{"formula": "N4RuZr6(130) surface", "sg": "#63", "xc": "an ML model of the study of adsorption in HSE06 (starting from r2SCAN's structures)", "adsorption energy of O by HSE06 [eV]": -2.85}
{"formula": "BCdHf(11-23) surface", "sg": "#166", "xc": "ML-RPBE", "adsorption energy of H by RPBE [eV]": -0.64}
{"formula": "CrRb2Se2", "sg": "#72", "case": "selenium self-interstitial (Se(i)), growth conditions most conducive to defect formation", "xc": "ML-r2SCAN with HSE06 band edges", "remark": "further charges may be stable", "formation energy with Fermi level in mid gap [eV]": 0.81}
{"formula": "Co3Ni13", "sg": "#229", "xc": "ML-r2SCAN+rVV10", "bulk modulus [GPa]": 228}
{"formula": "amorphous SiO2/HfO2 with an oxide layer of 75% Rb and 25% Y", "xc": "ML-r²SCAN", "remark": "a learned potential made the glass; this method failed a lab check; the HfO2 is largely crystalline", "threshold shift [V]": -1.736}
{"formula": "Rb7BaY2Al15O30", "sg": "R32", "xc": "ML-r²SCAN", "hole mass [m_e]": 6.4}
{"formula": "C8MoTi7", "sg": "#166", "xc": "ML-r²SCAN", "bulk modulus [GPa]": 279}
{"formula": "Fm-3m NbN(100) on R-3c AlF3(11-20)", "xc": "ML-r2SCAN+rVV10 with HSE06 band edges", "remark": "this method failed a lab check", "electron barrier [eV]": 2.42}
{"formula": "GeNdPt", "sg": "#216", "xc": "ML-HSE06", "remark": "4f levels left out", "predicted band gap [eV]": 0.00}
{"formula": "Ti4ZnGePb2O13", "sg": "Pm", "xc": "ML-r²SCAN", "hole mass [m_e]": 1.56}
{"formula": "CaMnS3Sr", "sg": "#63", "xc": "ML-r2SCANh", "formation energy [eV per atom]": -2.00}
{"formula": "monolayer ZrNCl on Td-WTe2", "xc": "ML-r2SCAN+rVV10 with HSE06 band edges", "remark": "this method failed a lab check", "electron barrier [eV]": 0.21}
{"formula": "amorphous GeO2–Ta2O5–SiO2–ZrO2 (64.1 mol% GeO2, 8.7 mol% Ta2O5, 17.4 mol% SiO2, 9.8 mol% ZrO2)", "xc": "ML-r2SCAN with HSE06's shift", "remark": "a learned potential made the glass; this method failed a lab check", "predicted Tauc gap [eV]": 5.25}
{"formula": "Cr2K2Te8UZn2", "sg": "#12", "case": "iron at an interstitial site (Fe(i))", "xc": "an ML model of the study of a defect (r2SCAN, against HSE06's band edges)", "remark": "further charges may be stable", "defect's formation energy in mid-gap, under the growth that favours it [eV]": 1.51}
{"formula": "a-SiO2/a-HfO2 interface with Y–Eu oxide interlayer (cation ratio 75:25)", "xc": "ML-r²SCAN", "remark": "a learned potential made the glass; this method failed a lab check; the HfO2 is largely crystalline", "threshold shift [V]": -0.406}
{"formula": "P-31m InSiTe3(0001) on Pnma CoB(001)", "xc": "ML-r2SCAN+rVV10", "remark": "this method failed a lab check", "work of separation [J/m²]": 1.38}
{"formula": "AcLuO3", "sg": "#62", "case": "Ac–Lu exchange defect, charge: 0", "xc": "ML-r²SCAN", "energy to exchange two nearby atoms [eV]": 2.57}
{"formula": "amorphous Si44P26Al24Ba6 oxide", "xc": "ML-r2SCAN with HSE06's shift", "remark": "a learned potential made the glass; this method failed a lab check", "predicted Tauc gap [eV]": 7.17}
{"formula": "BeCo4Fe2Ga(01-18) surface", "sg": "#166", "xc": "ML-r²SCAN", "adsorption energy of O by r2SCAN [eV]": -1.01}
{"formula": "BeO5V2", "sg": "#63", "case": "beryllium–vanadium anti-site defect pair, charge: 0", "xc": "ML-r2SCAN+U", "energy to exchange two nearby atoms [eV]": 1.24}
{"formula": "Eu3Lu8MnO16", "sg": "#9", "xc": "ML-r²SCAN", "shear modulus [GPa]": 64}
{"formula": "Ag (111)/PdS2 monolayer", "xc": "ML-r2SCAN+rVV10 with HSE06 band edges", "remark": "this method failed a lab check", "electron barrier [eV]": 0.44}
{"formula": "NdFeSn", "sg": "I4/mmm", "xc": "ML-r²SCAN", "phonon-limited resistivity at 300 K [μΩ cm]": 87}
{"formula": "Si3Ge (112) [diamond structure (110)]/WC (10-11) interface", "xc": "ML-r2SCAN+rVV10", "remark": "this method failed a lab check", "work of separation [J/m²]": 3.36}